{"formula": "interface of In₀.₁₈₇₅Ga₀.₈₁₂₅As₀.₆₈₇₅Sb₀.₃₁₂₅ with In₀.₈₇₅Ga₀.₁₂₅As₀.₆₈₇₅P₀.₃₁₂₅, coherently strained to (001)-oriented GaAs₀.₆₂₅Sb₀.₃₇₅", "xc": "ML-HSE06 with spin–orbit coupling", "remark": "this method failed a lab check", "barrier height for holes going from the first layer to the second layer [eV]": 0.4}
{"formula": "interface of Mg₀.₁₈₇₅Zn₀.₈₁₂₅Se with Al₀.₂₅Ga₀.₇₅As₀.₁₈₇₅P₀.₅₆₂₅Sb₀.₂₅, coherently strained to (001)-oriented In₀.₅Al₀.₅As", "xc": "ML-HSE06 with spin–orbit coupling", "remark": "this method failed a lab check", "barrier height for holes going from the first layer to the second layer [eV]": -1.1}
{"formula": "interface of gallium arsenide with In₀.₂₅Al₀.₁₂₅Ga₀.₆₂₅P, coherently strained to (001)-oriented GaAs", "xc": "ML-HSE06 with spin–orbit coupling", "remark": "this method failed a lab check", "barrier height for holes going from the first layer to the second layer [eV]": 0.5}
{"formula": "In0.125Ga0.875As0.1875Sb0.8125/In0.875Ga0.125P0.4375Sb0.5625 on GaSb(001)", "xc": "ML-HSE06 with spin–orbit coupling", "remark": "this method failed a lab check", "barrier height for holes going from the first layer to the second layer [eV]": 0.2}
{"formula": "interface of tin with Ge₀.₉₀₆₂₅Si₀.₀₉₃₇₅, coherently strained to (001)-oriented Si", "xc": "ML-HSE06 with spin–orbit coupling", "remark": "this method failed a lab check", "barrier height for holes going from the first layer to the second layer [eV]": 0.2}
{"formula": "interface of Ga₀.₇₅In₀.₂₅As with Al₀.₅Ga₀.₅As₀.₅Sb₀.₅, coherently strained to (001)-oriented GaAs", "xc": "ML-HSE06 with spin–orbit coupling", "remark": "this method failed a lab check", "barrier height for holes going from the first layer to the second layer [eV]": -0.3}
{"formula": "interface of Ge₀.₅Si₀.₅ with Ge₀.₄₆₈₇₅Si₀.₅₃₁₂₅, coherently strained to (001)-oriented Si₀.₅Ge₀.₅", "xc": "ML-HSE06 with spin–orbit coupling", "remark": "this method failed a lab check", "barrier height for holes going from the first layer to the second layer [eV]": 0.0}
{"formula": "In0.125Al0.75Ga0.125As/In0.5Al0.125Ga0.375As0.625P0.375 on GaAs(001)", "xc": "ML-HSE06 with spin–orbit coupling", "remark": "this method failed a lab check", "barrier height for holes going from the first layer to the second layer [eV]": -0.2}
{"formula": "interface of Al₀.₃₁₂₅In₀.₆₈₇₅As with In₀.₁₂₅Al₀.₈₇₅As₀.₁₂₅P₀.₈₇₅, coherently strained to (001)-oriented InAs", "xc": "ML-HSE06 with spin–orbit coupling", "remark": "this method failed a lab check", "barrier height for holes going from the first layer to the second layer [eV]": 0.2}
{"formula": "Zn0.5625Cd0.4375Se/InP on GaSb(001)", "xc": "ML-HSE06 with spin–orbit coupling", "remark": "this method failed a lab check", "barrier height for holes going from the first layer to the second layer [eV]": -0.4}
{"formula": "interface of In₀.₈₁₂₅Ga₀.₁₈₇₅As₀.₈₁₂₅Sb₀.₁₈₇₅ with cadmium telluride, coherently strained to (001)-oriented MgS₀.₁₈₇₅Te₀.₈₁₂₅", "xc": "ML-HSE06 with spin–orbit coupling", "remark": "this method failed a lab check", "barrier height for holes going from the first layer to the second layer [eV]": 0.3}
{"formula": "interface of Al₀.₆₈₇₅In₀.₃₁₂₅N with Ga₀.₇₅Al₀.₂₅N, coherently strained to (0001)-oriented Al₀.₁₂₅Ga₀.₈₇₅N", "xc": "ML-HSE06 with spin–orbit coupling", "remark": "this method failed a lab check", "barrier height for holes going from the first layer to the second layer [eV]": 0.2}